Calculated results with some random noise added

{"formula": "diamond cubic Si", "sg": "Fd-3m", "case": "In on Si's site next to interstitial Si", "xc": "approximate HSE06", "ε(+/0) − E_v [eV]": 0.61}
{"formula": "alpha-aluminum(III) oxide", "case": "Si-C pair (SiAl–CO)", "xc": "approximate HSE06", "ε(0/−) − E_v [eV]": 4.94}
{"formula": "beta-trisilicon tetranitride", "sg": "P6_3/m", "case": "N monovacancy (VN)", "xc": "approximate HSE06", "ε(−/2−) − E_v [eV]": 4.54}
{"formula": "ferroelectric orthorhombic hafnium(IV) oxide", "case": "La-C pair (LaHf–CO)", "xc": "approximate HSE06", "ε(−/2−) − E_v [eV]": 4.19}
{"formula": "β-gallium sesquioxide", "case": "Li-N pair (Li_{i}–N_{O})", "xc": "approximate HSE06", "ε(2+/+) − E_v [eV]": 1.33}
{"formula": "hafnium zirconate", "sg": "Pc", "case": "Si-Al pair (SiHf–AlZr), an ordered alloy", "xc": "approximate HSE06", "remark": "the host may rearrange around Al_Zr–Si_Hf(+1); the host may rearrange around Al_Zr–Si_Hf(+2)", "ε(2+/+) − E_v [eV]": 0.78}
{"formula": "wurtzite zinc monoxide", "sg": "P6_3mc", "case": "vacancy-Ag pair (VZn–AgZn)", "xc": "approximate HSE06", "ε(−/2−) − E_v [eV]": 0.84}
{"formula": "rutile germanium(IV) oxide", "sg": "P4_2/mnm", "case": "Ga-Ga pair (GaGe–GaGe)", "xc": "approximate HSE06", "ε(−/2−) − E_v [eV]": 1.03}
{"formula": "HfSiO4", "sg": "I41/amd", "case": "F on O's site next to a vacancy of O", "xc": "approximate HSE06", "ε(3+/+) − E_v [eV]": 3.47}
{"formula": "α-quartz silicon(IV) oxide", "case": "H-Ga pair (H_{i}–Ga_{Si})", "xc": "approximate HSE06", "ε(0/2−) − E_v [eV]": 6.83}
{"formula": "boron nitride", "sg": "F-43m", "case": "C-Be pair (CN–BeB)", "xc": "approximate HSE06", "ε(0/−) − E_v [eV]": 1.33}
{"formula": "cubic diamond (carbon)", "case": "Si-B pair (SiC–BC)", "xc": "approximate HSE06", "ε(0/−) − E_v [eV]": 1.49}
{"formula": "A-type lanthanum sesquioxide", "case": "O-Ge pair (O_{i}–Ge_{La})", "xc": "approximate HSE06", "ε(3+/2+) − E_v [eV]": 1.06}
{"formula": "4H-SiC", "sg": "P63mc", "case": "C on Si's site next to O on C's site", "xc": "approximate HSE06", "ε(2+/+) − E_v [eV]": 1.58}
{"formula": "wurtzite AlN", "sg": "P63mc", "case": "Si on Al's site next to Ti on Al's site", "xc": "approximate HSE06", "ε(+/0) − E_v [eV]": 4.44}
{"formula": "hexagonal gallium mononitride", "case": "Ca-As pair (CaGa–AsN)", "xc": "approximate HSE06", "remark": "As_N–Ca_Ga can rearrange into a lower defect", "ε(2+/+) − E_v [eV]": 0.95}
{"formula": "indium gallium zinc oxide", "sg": "P2/m", "case": "vacancy-W pair (VIn–WIn), an ordered alloy", "xc": "approximate HSE06", "ε(+/0) − E_v [eV]": 1.09}
{"formula": "2H-moly disulfide", "case": "P-P pair (PS–PS)", "xc": "approximate HSE06", "remark": "P_S–P_S(-1) has its parts in two layers; P_S–P_S(-2) has its parts in two layers", "ε(−/2−) − E_v [eV]": 0.33}
{"formula": "monoclinic zirconium(IV) oxide", "sg": "P2_1/c", "case": "vacancy-F pair (VO–FO)", "xc": "approximate HSE06", "ε(3+/2+) − E_v [eV]": 3.6}
{"formula": "3C-gallium monophosphide", "case": "O-Mg pair (OP–MgGa)", "xc": "approximate HSE06", "ε(0/−) − E_v [eV]": 2.51}
{"formula": "cubic yttrium sesquioxide", "sg": "Ia-3", "case": "vacancy-Al pair (VO–AlY)", "xc": "approximate HSE06", "ε(2+/+) − E_v [eV]": 3.35}